Interstitial H in RuGa2Sb6 [P-1] was studied in ML-r2SCAN with HSE06 band edges (remark: further charges may be stable), where its E(0/+) - E_VBM equals 0.45 eV.

Within ML-r2SCAN+U, Ni₄Ta₃O₇ [Immm, orthorhombic] is found to have an estimated bandgap energy of 0.00 eV.

La₃CeZn₆Cu₁₄ [P4̄3m, cubic] was studied in ML-DFT (r2SCAN), where its estimated bandgap energy equals 0.00 eV.

Cl on O's site in LuVO4 [I41/amd] was studied in ML-hybrid DFT (HSE06) (remark: further charges may be stable), where its E(0/+) - E_VBM equals 2.97 eV.

Within ML-hybrid DFT (HSE06), Nb on Er's site in Ac4Er3Nb3SO17 [C2/c] (remark: further charges may be stable; 4f levels left out) is found to have an E(0/+) - E_VBM of 3.15 eV.

GdY₇B₂C₇ [P6₃/mmc, hexagonal] was studied in ML-DFT (r2SCAN), where its enthalpy of formation equals -0.51 eV per atom.

Within ML-DFT (r2SCAN), the (001) surface of Ba3Sr9Fe2Ni6Au3 [P4/mmm] is found to have a specific surface energy of 0.34 J/m².

The (112̄0) face of ordered Hg₀.₅Zn₀.₅S [R3m, rhombohedral] was studied in ML-DFT (r2SCAN), where its ionization potential equals 5.96 eV.